Machine-learning estimates, not calculations

- tetragonal CrO₂(110)/W(110) [Im3̄m] interface: ML-predicted r²SCAN+rVV10 interface separation energy 2.98 J/m2
- tetragonal BaNb₄O₆(001)/rhombohedral CaCN₂(011̄2) interface: ML-predicted r²SCAN+rVV10 (remark: this method failed a lab check: work of separation) interface separation energy 0.87 J/m2
- cubic Cu(110)/rhombohedral Bi₄Te₃(101̄1) interface: ML-predicted r²SCAN+rVV10 (remark: this method failed a lab check: work of separation) interface separation energy 1.74 J/m2
- tetragonal Hf₃Si₂(111)/cubic PrMg(100) interface: ML-predicted r²SCAN+rVV10 interface separation energy 2.44 J/m2